ML-r2SCAN+rVV10 gives non-crystalline 87TiO2·13Bi2O3 (remark: a learned potential made the glass) a mass density of 5.3 g cm⁻³.

ML-r2SCAN meta-GGA gives amorphous C80Fe20 (remark: a learned potential made the glass) a mass density of 5.3 g cm⁻³.

ML-r2SCAN+rVV10 gives non-crystalline 29Al2O3·41.3HfO2·29.7ZrO2 (remark: a learned potential made the glass) a mass density of 6.1 g cm⁻³.

ML-r2SCAN+rVV10 predicts that non-crystalline Ge3Te84Se13 (remark: a learned potential made the glass) has a mass density of 5.6 g cm⁻³.

ML-r2SCAN meta-GGA gives a-Fe49Ta27B24 (remark: a learned potential made the glass) a mass density of 11.1 g cm⁻³.

ML-r2SCAN+rVV10 gives non-crystalline Si0.68Al0.32O1.079N0.508 (remark: a learned potential made the glass) a mass density of 2.8 g cm⁻³.

ML-r2SCAN+rVV10 gives amorphous Ge64In15Si13Zn8 oxide (remark: a learned potential made the glass) a mass density of 4.2 g cm⁻³.

ML-r2SCAN+rVV10 predicts that amorphous Mo93Si7 oxynitride with 22% N (remark: a learned potential made the glass) has a mass density of 5.1 g cm⁻³.

ML-r2SCAN+rVV10 predicts that amorphous Sb30Se43S15Te12 (remark: a learned potential made the glass) has a mass density of 5.0 g cm⁻³.

ML-r2SCAN+rVV10 gives amorphous Si84Ca16 oxynitride with 20% N (remark: a learned potential made the glass) a mass density of 2.6 g cm⁻³.

ML-r2SCAN meta-GGA predicts that non-crystalline Mo51Al27Si13N9 (remark: a learned potential made the glass) has a mass density of 7.0 g cm⁻³.

ML-r2SCAN+rVV10 gives non-crystalline 38.8MgO·17.6La2O3·25.9ZrO2·17.6HfO2 (remark: a learned potential made the glass) a mass density of 5.9 g cm⁻³.

ML-r2SCAN+rVV10 predicts that non-crystalline 66TiO2·27.7SiO2·6.4Ta2O5 (remark: a learned potential made the glass) has a mass density of 3.9 g cm⁻³.

ML-r2SCAN+rVV10 predicts that non-crystalline As6Sb52Te35S7 (remark: a learned potential made the glass) has a mass density of 5.8 g cm⁻³.

ML-r2SCAN+rVV10 gives non-crystalline 42.2TiO2·37.3HfO2·18.1Lu2O3·2.4Sc2O3 (remark: a learned potential made the glass) a mass density of 7.4 g cm⁻³.

ML-r2SCAN+rVV10 gives amorphous Al59Nb18Hf12Y11 oxide (remark: a learned potential made the glass) a mass density of 4.7 g cm⁻³.

ML-r2SCAN+rVV10 predicts that amorphous Si73Al20Ca7 oxynitride with 22% N (remark: a learned potential made the glass) has a mass density of 2.6 g cm⁻³.

ML-r2SCAN meta-GGA gives a-Fe76Si5P19 (remark: a learned potential made the glass) a mass density of 7.0 g cm⁻³.

ML-r2SCAN+rVV10 predicts that non-crystalline Ge21As62Se17 (remark: a learned potential made the glass) has a mass density of 4.8 g cm⁻³.

ML-r2SCAN meta-GGA gives a-Co68W25B7 (remark: a learned potential made the glass) a mass density of 12.3 g cm⁻³.

ML-r2SCAN+rVV10 predicts that amorphous Ti39Nb33Ba28 oxide (remark: a learned potential made the glass) has a mass density of 4.6 g cm⁻³.

ML-r2SCAN+rVV10 gives non-crystalline Si0.53Zr0.47O1.687N0.209 (remark: a learned potential made the glass) a mass density of 3.8 g cm⁻³.

ML-r2SCAN+rVV10 gives amorphous N68Si32 oxynitride with 22% N (remark: a learned potential made the glass) a mass density of 3.0 g cm⁻³.

ML-r2SCAN+rVV10 gives non-crystalline Sc0.52Zr0.38Al0.1O0.935N0.503 (remark: a learned potential made the glass) a mass density of 4.5 g cm⁻³.

ML-r2SCAN+rVV10 predicts that non-crystalline 77TiO2·16TeO2·7Ta2O5 (remark: a learned potential made the glass) has a mass density of 4.8 g cm⁻³.

ML-r2SCAN+rVV10 predicts that amorphous Y51Hf49 oxide (remark: a learned potential made the glass) has a mass density of 7.3 g cm⁻³.

ML-r2SCAN+rVV10 predicts that non-crystalline 39.2ZnO·34.2SiO2·14.6In2O3·12Ga2O3 (remark: a learned potential made the glass) has a mass density of 4.8 g cm⁻³.

ML-r2SCAN+rVV10 predicts that amorphous Si46Ni38Y16 oxynitride with 15% N (remark: a learned potential made the glass) has a mass density of 3.8 g cm⁻³.

ML-r2SCAN+rVV10 predicts that non-crystalline 44.4Ta2O5·35.6HfO2·16.3ZrO2·3.7Al2O3 (remark: a learned potential made the glass) has a mass density of 7.7 g cm⁻³.

ML-r2SCAN+rVV10 gives non-crystalline Si0.83Sr0.17O0.579N0.834 (remark: a learned potential made the glass) a mass density of 3.1 g cm⁻³.

ML-r2SCAN+rVV10 predicts that non-crystalline 39.6Al2O3·50.7SiO2·9.7Sc2O3 (remark: a learned potential made the glass) has a mass density of 2.9 g cm⁻³.

ML-r2SCAN+rVV10 predicts that non-crystalline 64.6SiO2·24.2Al2O3·11.2CaO (remark: a learned potential made the glass) has a mass density of 2.6 g cm⁻³.